ML-r2SCAN predicts that Cu2ZnSiTe4 [I-42m, tetragonal] has a total (electronic + ionic) dielectric constant of 12.6.